Formula & Symmetry & Functional & Bulk modulus [GPa] \\
\hline
monoclinic ErHP₄O₁₂ & P2₁/c, monoclinic & ML-r2SCAN & 51.5 \\
monoclinic Ge₅BaO₃ & P2₁, monoclinic & ML-r2SCAN & 56 \\
monoclinic Na₆Ag₃Te & C2/m, monoclinic & ML-r2SCAN & 20.1 \\
hexagonal Mn₉V₄Ni & P6₃/mmc, hexagonal & ML-r2SCAN & 92 \\